Neural-network predictions (not simulated directly)

At the ML-r²SCAN+rVV10 level, tetragonal MnO2(100) on top of tetragonal Cu2CdGeSe4(001) (remark: this method failed a lab check) shows a work of separation of 0.6 J/m².

At the ML-r²SCAN+rVV10 level, rock-salt LiI(100) on top of cubic Ge(110), lattice match 3 (remark: this method failed a lab check) shows a work of separation of 0.4 J/m².

According to ML-r²SCAN+rVV10, P4132 Mo3Al2C(110) on R-3m HgIn(11-20) (remark: this method failed a lab check) has a work of separation of 2.3 J/m².

According to ML-r²SCAN+rVV10, R-3m KDyS2(0001) on Pm-3m ScPd3(111) (remark: this method failed a lab check) has a work of separation of 0.4 J/m².

According to ML-r²SCAN+rVV10, cubic HfW2(100) on top of tetragonal Sr2TiO4(001) (remark: this method failed a lab check) has a work of separation of 2.2 J/m².

According to ML-r²SCAN+rVV10, monoclinic MoO2(100) on top of cubic CrN(100) (remark: this method failed a lab check) has a work of separation of 2.1 J/m².

According to ML-r²SCAN+rVV10, I41md TaP(001) on Ccce AuSn4(010) (remark: this method failed a lab check) has a work of separation of 3.0 J/m².

According to ML-r²SCAN+rVV10, trigonal PtSe2(0001) on top of cubic Mg2Ge(111) (remark: this method failed a lab check) has a work of separation of 0.6 J/m².

According to ML-r²SCAN+rVV10, cubic KMgF3(100) on top of monoclinic As2Te3(100) (remark: this method failed a lab check) has a work of separation of 0.3 J/m².

According to ML-r²SCAN+rVV10, Fd-3m ZrMo2(110) on Pnma CaH2(011) (remark: this method failed a lab check) has a work of separation of 2.0 J/m².

According to ML-r²SCAN+rVV10, P4/mmm Ba2Nb5O9(001) on Pnma CaSnO3(100) (remark: this method failed a lab check) has a work of separation of 1.8 J/m².

According to ML-r²SCAN+rVV10, hexagonal MoS2(0001) on top of pyrite-type PdAs2(100) (remark: this method failed a lab check) has a work of separation of 0.4 J/m².

At the ML-r²SCAN+rVV10 level, cubic NiAl(110) on top of cubic Rb2PbCl6(111) (remark: this method failed a lab check) shows a work of separation of 1.5 J/m².

At the ML-r²SCAN+rVV10 level, tetragonal W5Si3(100) on top of hexagonal Ti5Si3(10-10), lattice match 2 (remark: this method failed a lab check) shows a work of separation of 4.0 J/m².

According to ML-r²SCAN+rVV10, trigonal La2O2S(01-11) on top of trigonal GaPO4(0001), lattice match 2 (remark: this method failed a lab check) has a work of separation of 1.7 J/m².

According to ML-r²SCAN+rVV10, fcc Cu(110) on top of α-Ti3AlC2(0001) (remark: this method failed a lab check) has a work of separation of 4.0 J/m².

At the ML-r²SCAN+rVV10 level, Cmcm ZrSi2(021) on P-1 HfZrO4(101) [baddeleyite (-101)] (remark: this method failed a lab check) shows a work of separation of 1.3 J/m².

At the ML-r²SCAN+rVV10 level, bcc V(100) on top of orthorhombic SiS2(010) (remark: this method failed a lab check) shows a work of separation of 3.0 J/m².

At the ML-r²SCAN+rVV10 level, Im-3m Fe(110) on R-3m Bi2Te3(0001) (remark: this method failed a lab check) shows a work of separation of 1.7 J/m².

According to ML-r²SCAN+rVV10, Pbam Pb3O4(110) on Ibam SiS2(110) (remark: this method failed a lab check) has a work of separation of 0.2 J/m².

At the ML-r²SCAN+rVV10 level, I-42d AgAlS2(101) on Pm-3m BaSnO3(110) (remark: this method failed a lab check) shows a work of separation of 1.5 J/m².

At the ML-r²SCAN+rVV10 level, anti-ThCr2Si2-type La2BiO2(103) on top of monoclinic Pt3Si(11-1) (remark: this method failed a lab check) shows a work of separation of 1.9 J/m².

At the ML-r²SCAN+rVV10 level, tetragonal AlInAs2(001) [zincblende (100)] on top of hexagonal WSe2(0001) (remark: this method failed a lab check) shows a work of separation of 0.3 J/m².

At the ML-r²SCAN+rVV10 level, P213 CoSi(100) on I4/mcm CuAl2(101) (remark: this method failed a lab check) shows a work of separation of 2.9 J/m².